{"formula": "Hf–P–Mg–O glass (25.7 at.% Hf, 4.4 at.% P, 3.7 at.% Mg and 66.2 at.% O)", "xc": "ML-r2SCAN+rVV10", "remark": "a learned potential made the glass", "formation energy [eV/atom]": -3.50}
{"formula": "AlBN glass (atomic ratio Al:B:N = 70:8:22, 2.589 g/cc)", "xc": "ML-r2SCAN+rVV10", "remark": "a learned potential made the glass", "formation energy [eV/atom]": -0.33}
{"formula": "Al–Hf–Si–O–N glass (32.3 at.% Al, 4.6 at.% Hf, 4.6 at.% Si, 42.2 at.% O and 16.4 at.% N)", "xc": "ML-r2SCAN+rVV10", "remark": "a learned potential made the glass", "formation energy [eV/atom]": -2.67}
{"formula": "amorphous Si94Fe6 oxide", "xc": "ML-r2SCAN+rVV10", "remark": "a learned potential made the glass", "formation energy [eV/atom]": -2.94}
{"formula": "glassy MoP (atomic ratio Mo:P = 71:29)", "xc": "ML-r2SCAN", "remark": "a learned potential made the glass", "formation energy [eV/atom]": -0.18}
{"formula": "Ba–Si–O glass (30.4 at.% Ba, 13 at.% Si and 56.5 at.% O)", "xc": "ML-r2SCAN+rVV10", "remark": "a learned potential made the glass", "formation energy [eV/atom]": -3.15}
{"formula": "Si–K–Na–O glass (28.1 at.% Si, 5.4 at.% K, 5 at.% Na and 61.5 at.% O)", "xc": "ML-r2SCAN+rVV10", "remark": "a learned potential made the glass", "formation energy [eV/atom]": -2.86}
{"formula": "amorphous Cr55B45 at 2.572 g/cm³", "xc": "ML-r2SCAN+rVV10", "remark": "a learned potential made the glass", "formation energy [eV/atom]": 0.17}